Estimates, from a fitted model

One useful number: HfZr$_4$PbC$_6$ has an ML-estimated elastic constant C44 of 103 GPa.